Surrogate-model predictions

- Sn (110)/Nb3Sn (110): ML-predicted r²SCAN+rVV10 work of separation 3.47 J/m²
- Sr-ended SrZrO3 (010)/Rh (001) interface: ML-predicted r²SCAN+rVV10 (remark: this method failed a lab check: a work of adhesion's change between two substrates) work of separation 1.35 J/m²
- Li3Sb (100)/SrS (100): ML-predicted r²SCAN+rVV10 work of separation 0.78 J/m²
- BeO (11−20)/CuPd (110) interface: ML-predicted r²SCAN+rVV10 (remark: this method failed a lab check: a work of adhesion's change between two substrates) work of separation 0.88 J/m²
- KMgF3 (100)/Sr2TiO4 (001): ML-predicted r²SCAN+rVV10 work of separation 1.94 J/m²
- Sn-ended SrSnO3 (010)/Pd (111) interface: ML-predicted r²SCAN+rVV10 (remark: this method failed a lab check: a work of adhesion's change between two substrates) work of separation 1.8 J/m²
- LaBi (100)/Pt (111): ML-predicted r²SCAN+rVV10 work of separation 2.72 J/m²
- Na2S (111)/AlN (10-10): ML-predicted r²SCAN+rVV10 work of separation 0.87 J/m²
- Pbcn Mo2C(101) on Fm-3m Fe3Si(111): ML-predicted r²SCAN+rVV10 work of separation 4.85 J/m²
- Si2N2O (110)/Ti (0001) interface: ML-predicted r²SCAN+rVV10 (remark: this method failed its lab check) work of separation 3.14 J/m²
- Ir (100)/Zr (10-10): ML-predicted r²SCAN+rVV10 work of separation 6.37 J/m²
- Co2FeAl (111)/Ti (0001): ML-predicted r²SCAN+rVV10 work of separation 5.33 J/m²
- Im-3m Na(100) on Fm-3m Au(111): ML-predicted r²SCAN+rVV10 work of separation 1.43 J/m²
- P-6m2 ZrTe(10-10) on Pm-3m LaSn3(110): ML-predicted r²SCAN+rVV10 work of separation 0.8 J/m²
- V2AlC (0001)/Zn2V2O7 (110): ML-predicted r²SCAN+rVV10 (remark: this method failed a lab check: work of separation) work of separation 3.29 J/m²
- Ta3N5 (011)/Be (0001) interface: ML-predicted r²SCAN+rVV10 (remark: this method failed its lab check) work of separation 1.32 J/m²
- Fd-3m LaNi2(111) on P-4m2 HgCdTe2(100) [zincblende (110)]: ML-predicted r²SCAN+rVV10 (remark: this method failed a lab check: work of separation) work of separation 2.03 J/m²
- InBi (001)/SrTl (111): ML-predicted r²SCAN+rVV10 work of separation 1.18 J/m²
- HfSi (111)/Al (001) interface: ML-predicted r²SCAN+rVV10 (remark: this method has passed no lab check, and failed one on pairs that react) work of separation 2.44 J/m²
- Pmmn Cu3Sn(100) on Pm-3m TmTl(111): ML-predicted r²SCAN+rVV10 work of separation 2.06 J/m²
- Si-ended RuSi (111)/Ti (0001) interface: ML-predicted r²SCAN+rVV10 (remark: this method has passed no lab check, and failed one on pairs that react) work of separation 4.32 J/m²
- P4/mbm Nb3B2(100) on Fdd2 Sr3P4(100): ML-predicted r²SCAN+rVV10 (remark: this method failed a lab check: work of separation) work of separation 2.74 J/m²
- A15 W (111)/KNdS2 (0001): ML-predicted r²SCAN+rVV10 (remark: this method failed a lab check: work of separation) work of separation 0.64 J/m²
- HfMo2 (111)/MnGa (001): ML-predicted r²SCAN+rVV10 work of separation 4.53 J/m²